Crystal & Space group & Method & Single-crystal elastic constant C11 [GPa] \\
\hline
Ca1 O4 Sr1 & C2, monoclinic & ML-r²SCAN & 144 \\
Ba5 F1 Re3 Se15 & P63cm, hexagonal & ML-r²SCAN & 59 \\
Ba2 Ga3 Ni1 & Cm, monoclinic & ML-r²SCAN & 55 \\
Ag3SiTe4 & R-3m & ML-r2SCAN+rVV10 & 91 \\
La2 Rh1 Zn4 & P4/nmm, tetragonal & ML-r²SCAN & 109 \\
VNiPt2 & Pmmn & ML-r²SCAN & 435 \\
Ir1 Pd4 Sn2 & C2/m, monoclinic & ML-r²SCAN & 232 \\
As2 Au1 Sb4 & C2/m, monoclinic & ML-r2SCAN+rVV10 & 91 \\
Ag1 Ga1 O7 V2 & P-1, triclinic & ML-r2SCAN+U & 157 \\
Mn3 Mo1 Ni4 & P63/mmc, hexagonal & ML-r²SCAN & 316 \\
Bi1 H6 I2 N1 S2 Ti3 & C2/c, monoclinic & ML-r2SCAN+rVV10 & 63 \\
Li2 Sn1 Zn1 & F-43m, cubic & ML-r²SCAN & 72 \\